These notes report only estimates from a machine-learned model of what the named methods would give, not calculations or measurements. Some random noise has been added.

The predicted segregation energy (best interface site versus semiconductor bulk, negative values favour pile-up) for a substitutional Zn atom at the interface that SiGe(001) forms with YAs (remark: an idealized interface), using estimated r2SCAN, is -2.2 eV.
Entry for the Ni_i defect at the Yb (fcc)/Si(111) interface (remark: an idealized interface): estimated r2SCAN segregation energy per atom (most stable interface position minus a position inside the semiconductor) = about -2.2 eV.
Method: estimated r2SCAN; property: energy of segregation (dopant at the optimal interface site minus dopant in the semiconductor); structure: Ga substituting for Si at the boundary between Si(001) and a film of Ni5Ga3 (remark: an idealized interface); value: about -1.0 eV.
For an interface between amorphous Al2Mg2O5 and Si(001) containing the Mg_Si substitutional defect (remark: an idealized interface; a learned potential made the glass), estimated r2SCAN gives the dopant segregation energy (positive if the dopant prefers the semiconductor interior to every interface site) as -1.39 eV.
For substitutional B in the interfacial region of Nb3Ge (A15)/Si(001) (remark: an idealized interface), the bulk-to-interface transfer energy (dopant energy at the best interface site minus that in the semiconductor) at the estimated r2SCAN level of theory is about -1.0 eV.
For the interfacial dopant segregation energy of Bi on a host lattice site located at the SiGe(110)/NiSi boundary (remark: an idealized interface), estimated r2SCAN yields -0.7 eV.
If you need the bulk-to-interface transfer energy (dopant energy at the best interface site minus that in the semiconductor) for Be on the Si sublattice at the junction of MnSi and SiGe(001) (remark: an idealized interface), estimated r2SCAN gives about -1.65 eV.
Estimated r2SCAN | C at a site normally held by Si at the interface of Si(001) with an overlayer of NiGe (MnP type) (remark: an idealized interface) | interface segregation energy | -1.2 eV
With the estimated r2SCAN functional, the interfacial segregation energy for the LaOs2/Si(111) heterointerface hosting the Sc_i defect (remark: an idealized interface) works out to about -2.4 eV.
